Estimated by a model fitted to DFT

{"formula": "CuTe(001) [Pmmn]/Ba₃SiO₅(112) [I4/mcm]", "xc": "surrogate r2SCAN+rVV10", "remark": "this method failed a lab check: work of separation", "ideal work of separation [J m-2]": 0.35}
{"formula": "Ni₂Ge(001) [Pnma]/AlPO₄(101̄0) [P3₁21]", "xc": "surrogate r2SCAN+rVV10", "remark": "this method failed a lab check: work of separation", "ideal work of separation [J m-2]": 0.77}